Estimates for ideal, clean interfaces

At the ML-estimated r²SCAN+rVV10 level, an A15 Nb₃Te(100)/cubic NaF(100) stack (remark: this method failed a lab check: work of separation) shows a work of separation of 0.6 J/m².
At the ML-estimated r²SCAN+rVV10 level, a monoclinic SrGa₄O₇(001)/cubic ScAuSn(110) stack shows a work of separation of 2 J/m².
According to ML-estimated r²SCAN+rVV10, an orthorhombic Si₂N₂O(100)/rhombohedral KLaTe₂(0001) stack has a work of separation of 0.7 J/m².
According to ML-estimated r²SCAN+rVV10, a hexagonal C(0001)/trigonal Li₂ZrF₆(101̄1) stack (remark: this method failed a lab check: work of separation) has a work of separation of 0.2 J/m².
At the ML-estimated r²SCAN+rVV10 level, a trigonal SiTe₂(0001)/δ-Ni₂Si(001) stack shows a work of separation of 1.6 J/m².
At the ML-estimated r²SCAN+rVV10 level, a hexagonal Pm(0001)/bcc K(111) stack shows a work of separation of 0.6 J/m².
At the ML-estimated r²SCAN+rVV10 level, a cubic YPd₃(110)/orthorhombic SrZrO₃(010) stack (remark: this method failed a lab check: work of separation) shows a work of separation of 1.8 J/m².
According to ML-estimated r²SCAN+rVV10, Pm-3m ThRh3(110) on Fd-3m Mg2GeO4(110) (remark: this method failed a lab check: work of separation) has a work of separation of 2.5 J/m².
According to ML-estimated r²SCAN+rVV10, C2/m Nb6C5(11-1) on P63/mmc AuSn(10-10) has a work of separation of 2.4 J/m².
According to ML-estimated r²SCAN+rVV10, an orthorhombic LaRh(001)/rhombohedral Ni₃S₂(011̄2) stack has a work of separation of 2.7 J/m².
According to ML-estimated r²SCAN+rVV10, a tetragonal Cs₂HgO₂(110)/tetragonal HfO₂(101) stack has a work of separation of 0.9 J/m².
At the ML-estimated r²SCAN+rVV10 level, a monoclinic TaSb₂(201̄)/rhombohedral NaScO₂(101̄4) stack (remark: this method failed a lab check: work of separation) shows a work of separation of 0.4 J/m².